| Compound | Space group | Case | Functional | Migration barrier [eV] |
|---|---|---|---|---|
| Cr3PdPt | I4mm | Pt migration by the vacancy mechanism, path: the easiest | ML-r2SCAN on a learned potential's paths | 1.71 |